Formula	Symmetry	System	Functional	Remark	Trap level Et − Ev (0/+) [eV]
HfSe2	R-3m	Se vacancy	ML-DD-RSH-CAM	further charges may be stable	1.2
Pr2ZrS5	Pnma, orthorhombic	S_{i}	ML-r²SCAN with HSE06 band edges	further charges may be stable; 4f levels left out	0.5
Hg2Hf3O8	P4332	V on Hf's site	ML-r²SCAN with HSE06 band edges	further charges may be stable	2.1
FrLaZnSe3	Cmcm, orthorhombic	V_{Se}	ML-r²SCAN with HSE06 band edges	further charges may be stable	1.6
ordered In0.875Al0.125As	F-43m, cubic	Sn_{In}	ML-HSE06 hybrid DFT	further charges may be stable	0.7
ordered AgIn0.5Al0.5O2	P-3m1, trigonal	Co_{Al}	ML-r²SCAN with HSE06 band edges	further charges may be stable	0.7
Cd3ZnTe4	I-42m	Ni on Zn's site	ML-r²SCAN+rVV10 with HSE06 band edges	further charges may be stable	0.1
CaZnSi2O6	C2/c	Co on Zn's site	ML-HSE06 hybrid DFT	further charges may be stable	1.5
CdSnSe2	I-42d	Mg on Cd's site	ML-HSE06 hybrid DFT	further charges may be stable	0.0
barium orthotitanate (Ba2TiO4)	P21/c, monoclinic	F_{O}	ML-HSE06 hybrid DFT	further charges may be stable	4.6
Nb2Ir2GaSb	I-42d, tetragonal	Te_{Sb}	ML-HSE06 hybrid DFT	further charges may be stable	1.0
Cs2Li3AlO4	Ibam, orthorhombic	O_{i}	ML-r²SCAN with HSE06 band edges	further charges may be stable	0.8
magnesium aluminate (MgAl2O4)	Fd-3m, cubic	Cl_{O}	ML-HSE06 hybrid DFT	further charges may be stable	6.9
ZnMo2O7	P21, monoclinic	Cu_{i}	ML-HSE06 hybrid DFT	further charges may be stable	3.8
ordered Sc0.125Ga0.875N	Cm, monoclinic	Si_{N}	ML-r²SCAN with HSE06 band edges	further charges may be stable	1.5
Na2HgSnS4	I-42m, tetragonal	substitutional vanadium impurity at the mercury site	ML-r²SCAN with HSE06 band edges	further charges may be stable	1.7